# Approximate values from a learned model for materials that may not exist (not first-principles results)

[ML-DFT-r2SCAN] tetragonal Pt₄Se (P4̄2₁c), (210) facet: work function Φ = 5.22 eV
[ML-DFT-r2SCAN] hexagonal Y₂W₄Al₃C₃ (P6̄m2), (0001) facet: work function Φ = 3.40 eV
[ML-DFT-r2SCAN] tetragonal RaPd₂P₄ (I4/mmm), (110) facet: work function Φ = 2.96 eV
[ML-DFT-r2SCAN] cubic Zr₂TcOs (Fm3̄m), (100) facet: work function Φ = 3.48 eV
[ML-DFT-r2SCAN] NiW2 (Pa-3), (110) surface: work function Φ = 4.54 eV
[ML-DFT-r2SCAN] Co2ZrGa (I4/mmm), (114) surface: work function Φ = 3.86 eV
[ML-DFT-r2SCAN] orthorhombic W₄Ir (Fmmm), (115) facet: work function Φ = 4.96 eV
[ML-DFT-r2SCAN] tetragonal ZrNi₉Al₂ (P4/mmm), (100) facet: work function Φ = 4.47 eV